Formula, Space group, Functional, Elastic tensor component C12 [GPa]
Pd9Hf2Li, I4/mmm, ML-r2SCAN, 138
Au4Nd3LaBa, C2, ML-r2SCAN, 42
Ge3Pd, Cmmm, ML-r2SCAN, 68
Cu3Sb2, P-3, ML-r2SCAN+rVV10, 65
Pd3Hg4Cu2N12O24, P21/c, ML-r2SCAN, 23
Sc2ZnSe2S2, P2/m, ML-r2SCAN+rVV10, 36
Cr21Mn2C6, Fm-3m, ML-r2SCAN, 36
ScLa6Ag4, P-6m2, ML-r2SCAN, 37
BaSr4Pd, C2/m, ML-r2SCAN, 7
AlLa5S4, Immm, ML-r2SCAN+rVV10, 31
rubidium tellurite, C2/m, ML-r2SCAN, 16
Ca4Mg2Os3F24, C2/m, ML-r2SCAN, 35